TlGeS in P-3m1, neutral V_S defect, S-rich conditions by ML-r²SCAN+rVV10 → formation energy 1.98 eV
CaZnCuRhAu2 in P1 by ML-DFT-HSE06 → estimated band gap 0.00 eV